Au₁₂Cu₂HfSn₄Sr₂ (#139); ML-DFT (r2SCAN); Drude plasma frequency 4.2 eV
AlY₂Zn₆ (#12); ML-DFT (r2SCAN); Drude plasma frequency 4.6 eV
AuCuLa₂Mg₄ (#38); ML-DFT (r2SCAN); Drude plasma frequency 3.0 eV
Ir₂LaScZr (#119); ML-DFT (r2SCAN); Drude plasma frequency 3.3 eV
GaIn₄Zn₃ (#166); ML-DFT (r2SCAN); Drude plasma frequency 9.1 eV
InSi6Sn2Bi4S3 (Cmm2); ML-r2SCAN+rVV10; Drude plasma frequency 2.5 eV
LuMnGe2 (Cmmm); ML-DFT (r2SCAN); Drude plasma frequency 2.4 eV
GeNTb₃ (#221); ML-r2SCAN+rVV10; Drude plasma frequency 4.4 eV